Estimates, from a fitted model

# ML-estimated Debye temperature θ_D [K]; ML-estimated linear thermal expansion coefficient [10⁻⁶/K]
Zr₀.₉₅Pb₀.₀₅As₁.₅₈S₀.₃₉, 350, 11
Nb₀.₁₇Zr₀.₈₃, 230, 7.4
KNiTe (space group Pmma), 180, 28
P₀.₀₈Ta₀.₉₂O₂, 410, 4.5
CeCr2In2, 220, 14
Na0.94Ti0.6Ni0.4O2, 570, 13
RuTiO4, 600, 6.0
ErB₂C₃, 570, 8
LiC₂Te₃.₈₉Se₀.₁₁, 140, 24
Mo₀.₄Ti₀.₆, 360, 8
Ho₀.₀₂Sr₀.₉₈Pt₂, 230, 12
Ba₂CuTe₀.₂₈W₀.₇₂O₆, 340, 12
NaGeNi₃, 320, 17
InPSe₃S, 190, 11
Cr₂Ti₄S, 460, 11
PbSbTe, 180, 17
MnMoO₂₈S₆Ti₃, 430, 7.7
KNi₂Se₁.₉₄S₀.₀₆, 210, 28
Cu₂.₉₆Tl₀.₀₄SbSe₄, 230, 9
La₀.₉Nd₀.₁Mo₂Ge₂, 310, 10
AuPt₄Lu, 240, 9
AlSi₂, 510, 11
Ni₀.₁₅Ti₀.₈₅, 390, 10
NiNb₃, 360, 7.9